Learned estimates of DFT results for known or invented materials (not simulated directly).

We ran ML-HSE06 on the (11-20) surface of SrPdTeO6 in P312 (from the bulk band edges) and found that its IP is 8.27 eV.
When the β-In0.5Al1.5O3/β-In0.25Al0.75GaO3 heterojunction, coherently strained to (−201)-oriented β-Al0.75Ga1.25O3 is calculated with an ML model of a dielectric-dependent hybrid + spin-orbit coupling (remark: this method failed a lab check), the valence band lineup (first layer measured from the second layer) is -0.07 eV.
We ran ML-r2SCAN on a learned potential's paths on vacancy-mediated silicon self-diffusion in PmScSiO5 in #14 (ion charge: 2, path: the easiest) and found that its migration energy is 2.49 eV.
When Mo on V's site in Ba2VN3 in Cmce is calculated with ML-HSE06 (remark: further charges may be stable), the (+/0) level relative to the valence band maximum is 2.30 eV.
When Dy7As3Se6 in P-31m is calculated with ML-r²SCAN, the electron effective mass m* is 0.34 mₑ.
We ran ML-r²SCAN on SiO2/HfO2 (amorphous, oxide dipole layer with Rb/Yb = 75/25) (remark: a learned potential made the glass; this method failed a lab check; the HfO2 is largely crystalline) and found that its gate threshold voltage shift is -1.751 V.
We ran ML-r²SCAN on the (11-20) face of Ca2PtAl in #160 and found that its vacuum work function is 3.10 eV.
We ran ML-r2SCAN+rVV10 on the interface between Ce(001) and Y-terminated aluminium diboride-type YB2(0001) (remark: this method failed a lab check) and found that its interfacial cleavage energy is 2.23 J/m2.